{"compound": "amorphous Nb58Sb42 oxide", "method": "ML-r²SCAN+rVV10", "remark": "a learned potential made the glass", "formation energy [eV/atom]": -2.29}